Estimates from a network trained on simulations for materials that may not exist (not calculations).

Compound  Space group  Theory  Static dielectric constant
CaC$_{2}$O$_{5}$  C2/c, No. 15  ML-HSE06  5.43
Hf(PF6)F  P1  ML-r2SCAN and r2SCAN+rVV10  5.84